| Compound | Symmetry | Case | Functional | κ$_{L}$ (avg., isotopically pure, 300 K, r2SCAN-BTE) [W/(m K)] |
|---|---|---|---|---|
| NaScTi$_{2}$O$_{6}$ | Pmma | temperature: 300 | ML-r2SCAN meta-GGA | 3.9 |
| MgTi(BO$_{3}$)$_{2}$ | R$\bar{3}$ | temperature: 300 | ML-r2SCAN meta-GGA | 13.9 |